Crystal & Space group & System & Theory & Remark & Result \\
\hline
Fr2AuCl & P4/mmm & neutral Cl vacancy, Cl-rich & ML-r2SCAN+rVV10 & - & ΔE_f 4.4 eV \\
indium nitride (10-10) (P63mc) with a titanium digermanide (010) (Fddd) overlayer & - & - & ML-r2SCAN+rVV10 with HSE06 band edges & this method failed a lab check & Schottky barrier Φ_n -0.8 eV \\